Estimates from a network trained on simulations for materials that may not exist (not calculations)

interface of β-(Al$_{0.25}$Ga$_{0.75}$)$_{2}$O$_{3}$ with β-(Al$_{0.75}$In$_{0.25}$)$_{2}$O$_{3}$ on β-Al$_{0.5}$Ga$_{1.5}$O$_{3}$(−201) | an ML model of a dielectric-dependent hybrid + SOC (remark: this method failed a lab check) | VBM of β-Al$_{0.5}$Ga$_{1.5}$O$_{3}$ relative to β-Al$_{1.5}$In$_{0.5}$O$_{3}$: -0.02 eV
PbSnO3/PbZr0.75Hf0.25O3 on LaInO3(001) | an ML model of a dielectric-dependent hybrid + SOC (remark: this method failed a lab check) | VBM of PbSnO$_{3}$ relative to PbZr$_{0.75}$Hf$_{0.25}$O$_{3}$: -0.30 eV
PdVTe$_{6}$ (P-1, #2) | ML-r2SCAN | resistivity ρ at 300 K: 153 uOhm cm
amorphous As36Ge16In10Te38 | ML-r2SCAN (remark: a learned potential made the glass) | static dielectric constant ε$_{0}$: 22.0